ML-r²SCAN+U gives SrMn2O4 in P21/m an effective mass of holes of 3.2 m0. ML-r²SCAN predicts that K2PrHf(VO4)3 in P21 has an effective mass of holes of 10 m0. ML-r²SCAN+rVV10 predicts that Ge16H10N4O8Zn2 in P21/c has an effective mass of holes of 1.8 m0. ML-r²SCAN+U predicts that RbMoO(AsO4)N in P4/nmm has an effective mass of holes of 7 m0. ML-r²SCAN+rVV10 gives VP2O4Cl7 in P-1 an effective mass of holes of 11 m0. ML-r²SCAN+rVV10 gives Bi2CdS4 in Fd-3m an effective mass of holes of 1.0 m0. ML-r²SCAN+rVV10 predicts that C7H10NO5P in P-1 has an effective mass of holes of 10 m0. ML-r²SCAN+rVV10 gives LiGaSeS in P-1 an effective mass of holes of 1.0 m0. ML-r²SCAN+rVV10 predicts that Rb2(NO3)4·5H2O in C2/c has an effective mass of holes of 40 m0. ML-r²SCAN predicts that Zn4P6ON12 in I-43m has an effective mass of holes of 2.7 m0. ML-r²SCAN+rVV10 gives Rb2CrS2 in C222 an effective mass of holes of 7 m0. ML-r²SCAN predicts that AgGeAsO5 in C2/c has an effective mass of holes of 5 m0.